Crystal	Symmetry	System	Theory	Remark	Result
Mn(H2SO4)2(HSO4)2	P21/c	-	ML-HSE06	-	reflectance below the gap 0.0423
FeLa2Rh	R3m, rhombohedral	-	ML-r2SCAN	-	resistivity times mean free path 31.5 ×10⁻¹⁶ Ω m²
Ca3Ce3Al4	Amm2	-	ML-r2SCAN	-	plasmonic quality −ε1/ε2 at 633 nm 0.26
RuPd8	I4/mmm	-	ML-r2SCAN	-	Debye temperature 325 K
YMg4Cd	P-62m, hexagonal	-	ML-r2SCAN	probably metallic, and in good metals electrons carry most of the heat	minimum lattice thermal conductivity 0.637 W/(m K)
TiPt2Co3	Pmm2	-	ML-r2SCAN	-	states at Fermi level with spin-orbit coupling 0.65 per eV per atom
Rb6GaReTeO11	P212121, orthorhombic	at T = 300 K	ML-r2SCAN	-	frequency below which heat is carried (90%) 168 cm-1
Sb2CoAlO6	R3	-	ML-r2SCAN+U	-	predicted band gap with spin-orbit coupling 2.71 eV